# Neural-network predictions for possibly hypothetical materials

Calculations on a-Si0.5B0.31Al0.19O1.75 with ML-r²SCAN+rVV10 (remark: a learned potential made the glass) yield a Young's modulus of 56 GPa.

With ML-r²SCAN+rVV10, we obtain for amorphous Zn81Ga12Sn7 oxide (remark: a learned potential made the glass) a Young's modulus of 96 GPa.

With ML-r²SCAN+rVV10, we obtain for a-C0.76La0.24 (density 2.266 g/cm³) (remark: a learned potential made the glass) a Young's modulus of 127 GPa.

Calculations on a-P-Se (25 at.% Se, balance P) with ML-r²SCAN+rVV10 (remark: a learned potential made the glass) yield a Young's modulus of 20 GPa.